Surrogate-model predictions

Crystal	Space group	Case	Functional	Remark	Result
monoclinic ZrO2	-	O monovacancy and interstitial Li on neighbouring sites	estimated HSE06	shallow levels aren't counted	+1/0 thermodynamic level (from VBM) 4.57 eV
rutile SnO2	-	Fe_Sn-P_O pair	ML-estimated HSE06	shallow levels aren't counted	+5/+3 thermodynamic level (from VBM) 1.07 eV
Cu	-	N_Cu with a neighbouring V_Cu, fcc	surrogate r2SCAN	-	migration energy 1.05 eV
monoclinic HfO2	-	complex of yttrium substituting for hafnium and interstitial nitrogen	ML-predicted HSE06	shallow levels aren't counted	(+3/+2) level measured from the valence band maximum 0.11 eV
β-Ga2O3	-	Cu_Ga-Hf_Ga complex	ML-HSE06	-	pair binding energy at total charge +1 0.15 eV
theta-Al2O3	C2/m	C substituting for O directly beside the Fe-on-Al substitution	ML-HSE06	-	binding energy (positive if they attract) (C_O(-1) + Fe_Al(-1) → C_O–Fe_Al(-2)) -0.12 eV
wurtzite GaN	-	Y at a site normally held by Ga as a nearest neighbour of Sn substituting for Ga	estimated HSE06	-	binding energy at E_F = the conduction band's bottom -0.03 eV
HfZrO4	Pc	S_O substitutional defect and Sr occupying one Hf site on neighbouring sites, an ordered alloy	ML-predicted HSE06	-	reaction energy gain for S_O(+4) + Sr_Hf(0) → S_O–Sr_Hf(+4) 2.98 eV
α-quartz SiO2	-	Ga_Si substitution next to interstitial hydrogen	estimated HSE06	-	binding energy (positive if they attract) (between neutral defects) 6 eV
Si	Fd-3m	+1 state of Si-site Br with an adjacent Si vacancy, diamond-cubic	surrogate HSE06	-	migration enthalpy 1.75 eV
wurtzite BeO	-	Li occupying one Be site in the first coordination shell of Cl at an interstitial site	surrogate HSE06	-	binding energy for all-neutral constituents 5.53 eV
cubic diamond (C)	-	nearest-neighbor pair of a vacant C site and Ge at a C site	estimated HSE06	-	reaction energy gain for Ge_C(0) + v_C(0) → Ge_C–v_C(0) 6.32 eV
germanium	-	complex of an extra F atom between lattice sites and I at a site normally held by Ge at nearest-neighbour separation	estimated HSE06	-	energy lowering upon pairing, I_Ge(+2) + F_i(-1) → I_Ge–F_i(+1) 0.88 eV
B4 ZnO	-	Se on the O sublattice directly beside substitutional C on the O site	estimated HSE06	-	binding energy, neutral complex from neutral partners 0.52 eV
ZrSiO4	-	Pd interstitial in charge state +2, zircon-type	surrogate r2SCAN	-	long-range migration barrier 0.84 eV
tetragonal SrTiO3	-	Ni-on-Sr substitution and the C-on-Ti substitution side by side	estimated HSE06	shallow levels aren't counted	0/-1 ionization level above the VBM 2.68 eV
bulk 2H-MoS2	-	Ta in place of one Mo atom beside In on the Mo site	surrogate HSE06	-	binding energy for In_Mo(-1) + Ta_Mo(-1) → In_Mo–Ta_Mo(-2) -0.48 eV
cubic BN	-	La substituting for B paired with interstitial Cu	ML-estimated HSE06	shallow levels aren't counted	(0/-1) level measured from the valence band maximum 4.72 eV
zinc-blende ZnS	-	Na on Zn's site next to Ta on Zn's site	ML-estimated HSE06	-	binding energy of the -1 complex 0.12 eV
bulk 2H-WS2	-	nearest-neighbour configuration of Mg occupying one W site and Mg substituting for W	ML-HSE06	-	binding energy with pair and constituents neutral 1.59 eV
alpha-quartz GeO2	P3121	Al_Ge-S_O complex	ML-HSE06	shallow levels aren't counted	0/-1 thermodynamic level below the CBM 2.6 eV
cubic ZnTe	-	Ga_Zn-V_Te complex	ML-HSE06	-	binding energy (attraction positive) for Ga_Zn(+1) + v_Te(+2) → Ga_Zn–v_Te(+3) -0.63 eV
rhombohedral YOF	-	interstitially diffusing Pd carrying total charge +2	surrogate r2SCAN	-	migration energy 2.03 eV
InGaZnO4	P2/m	I_O substitution beside an Al_Ga substitution, an ordered alloy	ML-HSE06	-	stabilization energy of the pair in Al_Ga(0) + I_O(+1) → Al_Ga–I_O(+1) 0.12 eV